ML-r²SCAN predicts that Fr2LiPS4 (space group C2/c) has a mean lattice thermal conductivity with one isotope of each element at 300 K by the Boltzmann equation in r2SCAN of 0.47 W/(m K).
ML-r²SCAN+rVV10 gives monoclinic Ba5MgTe6 (space group C2/m, #12) (temperature: 300 K) an isotopically pure lattice thermal conductivity of 1.41 W/(m K).
ML-r²SCAN gives monoclinic Cd2Cu2TeO6Br2 (space group P21/c, #14) (temperature: 300 K) an isotopically pure lattice thermal conductivity of 1.61 W/(m K).
ML-r²SCAN+rVV10 gives monoclinic Ag2HgGeTe4 (space group Pc, #7) (temperature: 300) a mean lattice thermal conductivity with one isotope of each element at 300 K by the Boltzmann equation in r2SCAN of 0.37 W/(m K).